| formula | symmetry | theory | result |
|---|---|---|---|
| Al4ScLa9S21 | R3, No. 146 | ML-r²SCAN | band gap Eg neglecting spin-orbit coupling (r2SCAN) 2.62 eV |
| Sr3Ca2La6Y9 | F-43m | ML-r²SCAN | solar absorptivity of the opaque material 38.6 % |
| Ga3AlLi3Ge5P | P42/mmc, No. 131 | ML-r2SCAN+rVV10 | cohesive energy (E_coh) 3.46 eV atom⁻¹ |
| Co2Ta | Fm-3m, No. 225 | ML-r²SCAN | longitudinal elastic wave velocity (vl) 5.29 km/s |